Machine-learning estimates, not calculations

I4/mmm MoSi2(001) on P4/mmm TiAlN2(001) [rock salt (100)]; ML-predicted r2SCAN+rVV10; work of separation W$_{sep}$ 2.33 J/m^2
fcc platinum (110) on an α-BiTaO$_4$ (010) substrate; ML-predicted r2SCAN+rVV10 (remark: this method failed a lab check: work of separation); work of separation W$_{sep}$ 1.19 J/m^2
hexagonal niobium gallium carbide (10$\bar{1}$0) on a bcc niobium (110) substrate; ML-predicted r2SCAN+rVV10; work of separation W$_{sep}$ 2.84 J/m^2
orthorhombic palladium monosilicide (011) on a pyroxene-type BiGaO$_3$ (001) substrate; ML-predicted r2SCAN+rVV10 (remark: this method failed a lab check: work of separation); work of separation W$_{sep}$ 1.49 J/m^2
nickel monoaluminide (110) in contact with Ti-terminated orthorhombic perovskite-structured calcium titanate (010); ML-predicted r2SCAN+rVV10 (remark: this method failed a lab check: a work of adhesion's change between two substrates); work of separation W$_{sep}$ 1.11 J/m^2
δ-NbN (100) on a trigonal Hf$_2$N$_2$S (0001) substrate; ML-predicted r2SCAN+rVV10 (remark: this method failed a lab check: work of separation); work of separation W$_{sep}$ 2.07 J/m^2
tetragonal Ir$_3$Si (001) on a cubic zinc selenide (110) substrate; ML-predicted r2SCAN+rVV10 (remark: this method failed a lab check: work of separation); work of separation W$_{sep}$ 1.85 J/m^2
orthorhombic CaAg (001) on an orthorhombic Pd$_3$Te$_2$ (010) substrate; ML-predicted r2SCAN+rVV10; work of separation W$_{sep}$ 2.11 J/m^2